Rough figures, taken from calculations and perturbed at random

approximate HSE06 predicts that the 1NN complex of the Ti-on-Hf substitution with a single Al atom replacing Hf in monoclinic HfO2 (P21/c) (remark: the host may rearrange around Al_Hf–Ti_Hf(+1)) has a +1/0 ionization level above the VBM of 0.42 eV.